Neither calculated nor measured, every value below is a machine-learned model's estimate of what the named method would find. Some random noise has been added.

For NiAl(110) in contact with B-ended aluminium diboride-type ZrB2(0001) across an interface containing 11.5 F atoms per square nanometre (remark: this method has passed no lab check, and failed one on pairs that react), ML-estimated r2SCAN+rVV10 gives the work of separation (relaxed, with the impurity staying on whichever surface gives the lower energy) as about 1.6 J/m2.
Note on W(110) bonded to V2C(111) (ζ-Fe2N structure) with 5.6 B atoms per square nanometre in between (remark: this method has passed no lab check, and failed one on pairs that react): relaxed adhesion energy (work per area to split the interface, minimized over which surface keeps the impurity) with ML-estimated r2SCAN+rVV10 is about 5.23 J/m².
Note on a film of Ta(110) on Al-ended Ti2AlN(0001) (211 MAX structure) with O at a dose of 2.6e14 cm^-2 at the interface (remark: this method has passed no lab check, and failed one on pairs that react): relaxed interfacial work of separation with ML-estimated r2SCAN+rVV10 is 3.2 J/m2.
Next is Ag(001) deposited over Zr at a coverage of 1.08 ML on C40-type TaSi2(0001) (remark: not checked against measurements), where ML-estimated r2SCAN puts the relaxed work of separation (cost per unit area of detaching the film, with the impurity on the more favourable face) at 2.51 J/m².
In the case of the Bi(0001)-on-Mo-ended SrMoO3(001) (cubic perovskite structure) interface carrying S at a coverage of 1.17 ML (remark: this method has passed no lab check, and failed one on pairs that react), the relaxed adhesion energy (work per area to split the interface, minimized over which surface keeps the impurity) from ML-estimated r2SCAN+rVV10 is about 0.7 J/m2.
Applied to a film of TiN(001) on B-ended Ta2B(001) (CuAl2 structure) with 8.2 atoms of B per square nanometre at the interface (remark: not checked against measurements), ML-estimated r2SCAN gives the work of separation (relaxed separated slabs minus the joined interface, per unit area, with the impurity on its preferred side) as about 1.71 J/m2.
For Os(0001) on NiGe(111) (MnP structure) with a sheet density of 1.3e15 Ti atoms per cm² where the two meet (remark: this method has passed no lab check, and failed one on pairs that react), we find the ML-estimated r2SCAN+rVV10 relaxed separation energy per unit area to be 4.27 J/m2.
If ML-estimated r2SCAN+rVV10 is used for the Nb(110)/Ta2C(0001) (anti-CdI2 structure) interface after the addition of 8.4 atoms of Cl per square nanometre (remark: this method has passed no lab check, and failed one on pairs that react), the resulting work of adhesion (energy per area to part the interface into relaxed surfaces, leaving the impurity where the energy is lower) is 0.7 J/m2.
Our ML-estimated r2SCAN+rVV10 estimate of the work of separation (relaxed separated slabs minus the joined interface, per unit area, with the impurity on its preferred side) for the Re(0001)/tugarinovite-type MoO2(-101) boundary decorated with 3.7 N atoms per square nanometre (remark: this method has passed no lab check, and failed one on pairs that react) is 2.2 J/m2.
The ML-estimated r2SCAN result for the film-substrate work of separation (including relaxation, with the impurity remaining on the surface where it is more stable) of a layer of Pt(001) on a substrate of orthorhombic perovskite-type SrHfO3(001) with an amount of Cl equivalent to 1.00 ML sandwiched between them (remark: not checked against measurements) is about 1.2 J/m².
ML-estimated r2SCAN puts the relaxed interfacial work of separation for the Au(001)/caesium chloride-type RuSi(110) boundary decorated with 8.4 B atoms per square nanometre (remark: not checked against measurements) at about 2.1 J/m².
Method: ML-estimated r2SCAN; property: work of separation after relaxation; structure: a film of Tl(0001) on MgF2(101) (rutile structure) with 1.30 ML of F at the interface (remark: not checked against measurements); value: 0.5 J/m2.
Going by ML-estimated r2SCAN, the relaxed work of adhesion for Pt3Sn(111) deposited over S impurities at 2.1e14 cm⁻² on TiC(001) (rock salt structure) (remark: not checked against measurements) should be 1.2 J/m².
ML-estimated r2SCAN relaxed film-substrate work of separation for the La(111)-on-TaC(110) (rock salt structure) interface carrying B at a dose of 7.1e14 cm^-2 (remark: not checked against measurements): 3.28 J/m2.
Going by ML-estimated r2SCAN, the separation energy per unit area (after relaxation, impurity kept on the side that minimizes the energy) for TiN(001) bonded to Ta3N5(110) (pseudobrookite structure) with 2.7 atoms of C per square nanometre in between (remark: not checked against measurements) should be 0.7 J/m2.
